ML estimates for materials that may not exist (not calculations):

According to ML-r2SCAN, RhAu3Y (I4mm) has a C44 of 41.9 GPa.